These calculated values have been blurred a little, so none is exact

| Crystal | Symmetry | Case | Functional | Remark | Result |
|---|---|---|---|---|---|
| beta-Ga2O3 | C2/m | nearest-neighbor pair of a H atom at an interstitial site and Ti on the Ga site | approximate HSE06 | - | position of the +2/+1 level above the VBM 2.83 eV |
| ferroelectric orthorhombic HfO2 | - | single Al atom replacing Hf as a nearest neighbour of substitutional Y on the Hf site | approximate HSE06 | the host may rearrange around Al_Hf–Y_Hf(+2); the host may rearrange around Al_Hf(+1); the host may rearrange around Y_Hf(+1) | binding energy (positive if they attract) (Al_Hf(+1) + Y_Hf(+1) → Al_Hf–Y_Hf(+2)) 1.38 eV |
| InP (indium(III) phosphide) | - | vanadium diffusing interstitially, 3+ charge state, unpaired electrons: 2 | approximate HSE06 | The program warned of excitonic_instability at the lowest form or on the highest hop, so an electronic state may not be the lowest | 3D migration barrier 1.74 eV |
| Al2O3 | - | interstitial As atoms with charge +5, corundum | approximate r2SCAN | r2SCAN's barrier changed by +0.56 eV from the smaller supercell to the larger, so it may not be converged in the cell's size | migration energy (in all three dimensions) 4.56 eV |
| InGaZnO4 | P2/m | N occupying one O site and Mg occupying one Zn site on neighbouring sites, an ordered alloy | approximate HSE06 | - | 0/-1 ionization level above the VBM 2.29 eV |
| 2H-WSe2 | P63/mmc | single O atom replacing Se and one Re atom in place of a host W atom side by side | approximate HSE06 | the donor level of Re_W is probably too deep | binding energy with the Fermi level at the conduction band's bottom -0.12 eV |
| hexagonal La2O3 | - | F_O substitution paired with Zr in place of one La atom | approximate HSE06 | - | complex binding energy with E_F at the host's own trapped hole's level -0.15 eV |
| In2O3 | Ia-3 | Ga(In) diffusing via V(In) in the -3 charge state, bixbyite | approximate r2SCAN | - | hopping barrier for long-range diffusion (in all three dimensions) 1.74 eV |
| zinc-blende GaAs | F-43m | substitutional Be on the Ga site and Cu substituting for Ga on neighbouring sites | approximate HSE06 | - | binding energy (attraction positive) for Be_Ga(-1) + Cu_Ga(-1) → Be_Ga–Cu_Ga(-2) -0.74 eV |
| rutile SnO2 | - | In in place of one Sn atom next to Sb in place of one Sn atom | approximate HSE06 | - | ε(+1/0) referenced to the valence band edge 0.55 eV |
| hafnon, HfSiO4 | - | B_Si-Ti_Hf pair | approximate HSE06 | - | binding energy (positive if they attract) (B_Si(-1) + Ti_Hf(0) → B_Si–Ti_Hf(-1)) 0.08 eV |
| fluorite CaF2 | - | nearest-neighbor pair of a fluorine atom at an interstitial site and a calcium vacancy | approximate HSE06 | the host may rearrange around v_Ca–F_i(+2); the host may rearrange around v_Ca–F_i(+1) | position of the +2/+1 level above the VBM 0.44 eV |
| Ge | Fd-3m | carbon migration by the vacancy mechanism, diamond-cubic, on Ge's site, paired with a vacancy of Ge, charge 0 | approximate r2SCAN | The final single points moved r2SCAN's barrier by -0.16 eV, so it depends on the k-points, or on which electronic state a run finds; At the lowest form or the saddle a carrier is only weakly bound, and spreads over much of the supercell | migration barrier (in all three dimensions) 2.26 eV |
| zircon (ZrSiO4) | - | substitutional N on the O sublattice next to a vacancy on the O site | approximate HSE06 | N_O–v_O(+4) may not be converged | +4/+3 charge-state transition energy above the VBM 0.64 eV |
| BAs | F-43m | Ta interstitial with charge +1, zinc-blende | approximate r2SCAN | - | energy barrier for diffusion (excluding formation) (in all three dimensions) 2.91 eV |
| SnO | P4/nmm | F migration by the vacancy mechanism, tetragonal, on O's site, paired with a vacancy of O, charge +1 | approximate r2SCAN | - | kinetic barrier to long-range diffusion (within the (0 0 1) plane) 1.3 eV |